Estimated by a model fitted to DFT

We ran surrogate HSE06 on the Ti_W–P_W center in 2H-tungsten(IV) selenide (remark: shallow levels aren't counted) and found that its (0/-) defect level above the top of the valence band is 0.2 eV.

When the Oᵢ–F_O center in bixbyite diindium trioxide is calculated with surrogate HSE06 (remark: shallow levels aren't counted), the (+/-) defect level above the top of the valence band is 1.63 eV.

We ran estimated HSE06 on the Nᵢ–Mnᵢ center in cubic scandium sesquioxide (remark: shallow levels aren't counted) and found that its (6+/5+) defect level above the top of the valence band is 0.62 eV.

We ran ML-HSE06 on the V_O–Zr_Ge center in α-quartz germanium(IV) oxide in P3₁21 (remark: shallow levels aren't counted) and found that its (2+/0) defect level above the top of the valence band is 3.15 eV.

We ran ML-estimated HSE06 on Cl on Si's site next to Mg on Si's site in diamond cubic Si in Fd-3m (remark: shallow levels aren't counted) and found that its (0/-) defect level above the top of the valence band is 1.07 eV.

We ran ML-estimated HSE06 on the Fᵢ–P_O center in low quartz (silicon(IV) oxide) (remark: shallow levels aren't counted) and found that its (0/-) defect level above the top of the valence band is 5.2 eV.

When Ge on C's site next to interstitial N in C in Fd-3m is calculated with ML-estimated HSE06 (remark: shallow levels aren't counted), the (0/-) defect level above the top of the valence band is 3.16 eV.

When the Oᵢ–V_Cd center in sphalerite-type cadmium(II) telluride is calculated with estimated HSE06 (remark: shallow levels aren't counted), the (+/0) defect level above the top of the valence band is 0.12 eV.

When the Hᵢ–Fᵢ center in polar orthorhombic hafnium(IV) oxide in Pca2₁ is calculated with estimated HSE06 (remark: shallow levels aren't counted), the (+/0) defect level above the top of the valence band is 0.91 eV.

We ran estimated HSE06 on the Nᵢ–Bi_Ge center in zinc-blende Si₀.₅Ge₀.₅ (alloy with ordered site occupancy) (remark: shallow levels aren't counted) and found that its (+/0) defect level above the top of the valence band is 0.12 eV.

When the Clᵢ–Se_O center in cubic yttrium sesquioxide in Ia3̄ is calculated with estimated HSE06 (remark: shallow levels aren't counted), the (+/0) defect level above the top of the valence band is 2.35 eV.

When the Si_O–Sc_Ga center in β-gallium sesquioxide in C2/m is calculated with surrogate HSE06 (remark: shallow levels aren't counted), the (4+/2+) defect level above the top of the valence band is 2.13 eV.

When the Na_In–Lu_In center in indium gallium zinc oxide (InGaZnO₄) in P2/m (alloy with ordered site occupancy) is calculated with ML-estimated HSE06 (remark: shallow levels aren't counted), the (-/2-) defect level above the top of the valence band is 1 eV.

When the Zn_W–Y_W center in 2H-tungsten(IV) sulfide is calculated with ML-estimated HSE06 (remark: shallow levels aren't counted), the (2-/3-) defect level above the top of the valence band is 1.35 eV.

We ran estimated HSE06 on C on As's site next to Fe on B's site in cubic BAs in F-43m (remark: shallow levels aren't counted) and found that its (0/2-) defect level above the top of the valence band is 1.26 eV.

We ran surrogate HSE06 on the Sn_Al–La_Al center in α-aluminum(III) oxide in R3̄c (remark: shallow levels aren't counted) and found that its (3+/2+) defect level above the top of the valence band is 0.03 eV.

We ran ML-estimated HSE06 on the P_F–As_Ca center in calcium difluoride (CaF₂) in Fm3̄m (remark: shallow levels aren't counted) and found that its (7+/5+) defect level above the top of the valence band is 1.3 eV.

When Ge on Mg's site next to N on O's site in MgO in Fm-3m is calculated with ML-HSE06 (remark: shallow levels aren't counted), the (+/-) defect level above the top of the valence band is 5.03 eV.

We ran ML-estimated HSE06 on the Fᵢ–In_Ce center in cubic ceric oxide (remark: shallow levels aren't counted) and found that its (0/2-) defect level above the top of the valence band is 1.34 eV.

When the Au_C–As_Si center in 4H-carborundum is calculated with ML-HSE06 (remark: shallow levels aren't counted), the (0/-) defect level above the top of the valence band is 2 eV.

When the Te_N–C_Si center in beta-trisilicon tetranitride is calculated with surrogate HSE06 (remark: shallow levels aren't counted), the (-/3-) defect level above the top of the valence band is 4.81 eV.

When the Fᵢ–Cl_O center in wurtzite zinc monoxide in P6₃mc is calculated with ML-estimated HSE06 (remark: shallow levels aren't counted), the (+/0) defect level above the top of the valence band is 0.07 eV.

When B on N's site next to La on B's site in h-BN in P63/mmc is calculated with ML-HSE06 (remark: shallow levels aren't counted), the (0/-) defect level above the top of the valence band is 3.88 eV.

When the Sc_Zn–Al_Zn center in zinc telluride (ZnTe) in F4̄3m is calculated with ML-HSE06 (remark: shallow levels aren't counted), the (2+/0) defect level above the top of the valence band is 1.67 eV.

We ran ML-predicted HSE06 on the P_La–Mo_La center in hexagonal lanthanum sesquioxide in P3̄m1 (remark: shallow levels aren't counted) and found that its (4+/3+) defect level above the top of the valence band is 2.27 eV.

We ran ML-estimated HSE06 on the Y_Ga–Ba_Ga center in alpha-gallium mononitride (remark: shallow levels aren't counted) and found that its (0/-) defect level above the top of the valence band is 1.06 eV.

We ran ML-HSE06 on Y on Si's site next to Zr on Hf's site in HfSiO4 in I41/amd (remark: shallow levels aren't counted) and found that its (2+/+) defect level above the top of the valence band is 0.23 eV.

When the Hᵢ–W_Si center in disilicon dinitride oxide (Si₂N₂O) in Cmc2₁ is calculated with ML-estimated HSE06 (remark: shallow levels aren't counted), the (3+/+) defect level above the top of the valence band is 1.42 eV.

When the Zr_Al–Mn_Al center in wurtzite aluminium nitride in P6₃mc is calculated with ML-predicted HSE06 (remark: shallow levels aren't counted), the (0/-) defect level above the top of the valence band is 4.87 eV.

When the vanadium interstitial adjacent to the Na interstitial in rutile tin(IV) oxide in P4₂/mnm is calculated with surrogate HSE06 (remark: shallow levels aren't counted), the (3+/2+) defect level above the top of the valence band is 2.01 eV.

We ran surrogate HSE06 on the Naᵢ–La_Zr center in baddeleyite (zirconium(IV) oxide) (remark: shallow levels aren't counted) and found that its (+/0) defect level above the top of the valence band is 0.6 eV.

We ran ML-estimated HSE06 on the Sc_Zr–S_O center in ordered Hf₀.₅Zr₀.₅O₂ in Pc (alloy with ordered site occupancy) (remark: shallow levels aren't counted) and found that its (+/-) defect level above the top of the valence band is 2.36 eV.